Approximate values from a learned model for materials that may not exist (not calculations).

Formula	Space group	System	Method	Remark	Result
HoZnInGeO6	R3	-	ML-DFT-HSE06	-	high-frequency dielectric constant 3.92
Ti2Ta6Al	C2/m	-	ML-DFT-r2SCAN	-	estimated Eg 0.00 eV
Fe4ZnGe	C2/m	-	ML-r2SCAN, quasi-harmonic to first order	-	r2SCAN-calculated average linear thermal expansivity at T = 300 K 13.4 ppm/°C
amorphous Se56Ge23Te21	-	-	ML-r2SCAN+rVV10	a learned potential made the glass	ΔEf -0.11 eV atom⁻¹
Tl2CdFeF6	Fm-3m	-	ML-r2SCAN+U	-	effective hole mass 16.7 m0
BaAl2GeS6	P1	-	ML-DFT-r2SCAN	-	conduction-band effective mass 1.57 m0
Pb(111) on top of Al-terminated Ti2AlC(0001) (211 MAX type)	-	-	ML-r2SCAN+rVV10	this method failed a lab check	work of separation (WoS) 1.23 J/m²
MgF2	P42/mnm	-	ML-DFT-r2SCAN	without LO-TO splitting	maximum zone-center phonon frequency (no LO-TO splitting) 543 cm^-1
CsAgAlF6	Pnma	-	ML-DFT-HSE06	-	estimated Eg 2.66 eV
YNb5N5	C2/m	(201) surface plane	ML-DFT-r2SCAN	-	surface energy σ 1.93 J/m²
junction between In0.625Al0.0625Ga0.3125P and In0.625Al0.125Ga0.25P, strained to GaAs (001)	-	-	ML-HSE06 + spin-orbit coupling	this method failed a lab check	CBO (In0.625Al0.125Ga0.25P − In0.625Al0.0625Ga0.3125P) 0.06 eV
CsHfNClF5	C2/m	-	ML-DFT-r2SCAN	-	conduction-band effective mass 10.6 m0
CaAl6ZnIr2Pt	P2	-	ML-DFT-r2SCAN	-	bulk elastic modulus 124 GPa
crystalline MoZrC2/Al2O3 stack	-	-	ML-DFT-r2SCAN	a learned potential made the glass; this method failed a lab check	effective metal work function 3.96 eV
Sc6P3Se2S	C2/m	neutral S vacancy, S-rich	ML-DFT-r2SCAN	-	E_f 4.65 eV
stack with a mixed oxide of actinium (50%) and uranium (50%) between amorphous SiO2 and amorphous HfO2	-	-	ML-DFT-r2SCAN	a learned potential made the glass; this method failed a lab check; the HfO2 is largely crystalline	threshold voltage shift ΔVth -0.335 V
hexagonal NiAs(10-11)/InSe(0001) [P-6m2] Schottky contact	-	-	ML-r2SCAN+rVV10 with HSE06 band edges	this method failed a lab check	n-type SBH -0.04 eV
Ni9Ag2Pd2	I-4m2	-	ML-r2SCAN+rVV10	-	bulk elastic modulus 184 GPa
Te10H6N6O3	P-1	-	ML-r2SCAN+rVV10	-	estimated Eg 0.34 eV
C30H38N4O6S2	P-1	-	ML-DFT-HSE06	-	estimated Eg 3.60 eV
GdCu2In2	I4/mmm	-	ML-DFT-r2SCAN	-	shear modulus G 31.0 GPa
Si(111) contacted by PtBi2	-	-	ML-DFT-r2SCAN	-	γ_int 0.35 J/m²
crystalline Nb3HfC4/HfO2 stack	-	-	ML-DFT-r2SCAN	a learned potential made the glass	work per unit area to separate the interface without relaxation 1.76 J/m²
AlGaN2(000-1) contacted by Ru	-	-	ML-r2SCAN with HSE06 band edges	this method failed a lab check	n-type SBH 2.15 eV
Mg2Ag4InSe3	P-4m2	-	ML-DFT-r2SCAN	-	Drude plasma frequency 3.28 eV
PbHfO4	Cmmm	-	ML-DFT-r2SCAN	-	r2SCAN electronic dielectric constant 5.09
junction between KTa0.25Sb0.75O3 and K0.5Na0.5TaO3, strained to LaAl0.25Sc0.75O3 (001)	-	-	an ML model of a dielectric-dependent hybrid + spin-orbit coupling	this method failed a lab check	CBO (K0.5Na0.5TaO3 − KTa0.25Sb0.75O3) 1.18 eV
MnSeO3	Pnma	(100) surface plane, from the bulk band edges	ML-DFT-HSE06	-	VBM depth below vacuum 6.98 eV
amorphous Sr55Mg23Ga18B4 oxide	-	-	ML-r2SCAN+rVV10	a learned potential made the glass	ΔEf -2.81 eV atom⁻¹
Zn2SnGeAs4	I-4	-	ML-DFT-r2SCAN	-	high-frequency dielectric constant 13.6
Be2GeO4	Pc	-	ML-DFT-HSE06	-	conduction-band effective mass 0.50 m0
AuRhCl4	C2/c	(111) surface, from the bulk band edges	ML-DFT-HSE06	-	VBM depth below vacuum 7.36 eV